None of the values below was calculated or measured; each is a machine-learned estimate of what the named method would yield. Some random noise has been added.

With the ML-predicted HSE06 functional, the neutral complex binding energy for the 1NN complex of a single Ti interstitial with the Li interstitial in GeO2 (P3121) works out to 1.3 eV.
In this work, the pairwise binding energy for a defect pair in In0.5Ga0.5As, with In and Ga in alternate (001) planes (the real alloy is mostly random) with Li occupying one In site next to the Sc_i defect (remark: all defects neutral) at the ML-predicted HSE06 level is 2.08 eV.
According to ML-predicted HSE06, the defect-defect binding energy for a complex of the Te_S substitutional defect and Na substituting for Mo at nearest-neighbour separation in monolayer MoS2 (remark: all defects neutral) equals 0.75 eV.
Checked the ML-predicted HSE06 binding energy for the Li_i defect with Na substituting for Sn as its nearest neighbour in rutile SnO2 (remark: all defects neutral) and got 4.1 eV.
